CoPtIrO6 in P-31c / ML-r2SCAN+U / enthalpy of formation -0.88 eV/atom
ZrTa3O6 in R-3, Ta_Zr + Zr_Ta antisite pair, charge: 0 / ML-r²SCAN / swap energy ΔE_swap for two nearby atoms 1.65 eV